Values estimated by a neural network for real and hypothetical materials:

We ran ML-r2SCAN on Ca3Rh2Se3 (Cmcm) and found that its square root of the mean-square Fermi velocity is 3.12 ×10⁵ m/s.